ML-PBEsol + SOC predicts that Mn2PtAl (Pmmn) has a resistivity ρ at 300 K of 67 μΩ·cm.